amorphous As39Se51S10 was studied in ML-hybrid DFT (HSE06) (remark: a learned potential made the glass), where its estimated bandgap energy with band tails omitted equals 2.23 eV. amorphous Si0.4Y0.39Al0.21O1.174N0.351 was studied in ML-DFT (r2SCAN) (remark: a learned potential made the glass), where its estimated electronic gap counting tail states equals 3.60 eV. Within ML-hybrid DFT (HSE06), amorphous Si0.72Ta0.17Sc0.11O1.713N0.212 (remark: a learned potential made the glass) is found to have an estimated electronic gap counting tail states of 4.30 eV. amorphous As40Ga17S43 was studied in ML-r2SCAN+D3 (remark: a learned potential made the glass), where its estimated bandgap energy with band tails omitted equals 1.63 eV.